Estimated by a model fitted to DFT

{"formula": "rhombohedral LaAlO3", "case": "C_O-Cd_Al pair", "xc": "ML-estimated HSE06", "binding energy (attraction positive) for C_O(-1) + Cd_Al(-1) → C_O–Cd_Al(-2) [eV]": 0.01}
{"formula": "diamond cubic Si", "case": "Br_Si substitution paired with P replacing a Si atom", "xc": "ML-estimated HSE06", "complex binding energy with E_F at mid-gap [eV]": 0.56}